{"formula": "junction between Ge₀.₁₈₇₅Si₀.₈₁₂₅ and Ge₀.₁₅₆₂₅Si₀.₈₄₃₇₅, pseudomorphic on GaAs(001)", "xc": "ML-HSE06 + SOC", "remark": "this method failed a lab check", "hole barrier from the first layer into the second [eV]": 0.0}
{"formula": "Nb2BN", "sg": "Cmcm", "xc": "ML-r²SCAN", "remark": "without LO-TO splitting", "highest zone-center phonon [cm⁻¹]": 705}
{"formula": "Sr5Cl4F6", "sg": "P-1", "case": "(03-1) surface, from the bulk band edges", "xc": "ML-r2SCAN+rVV10", "ionization energy [eV]": 7.2}
{"formula": "F1 La4 N1 O12 Ti4", "sg": "No. 216", "xc": "ML-r2SCAN+U", "predicted band gap [eV]": 2.4}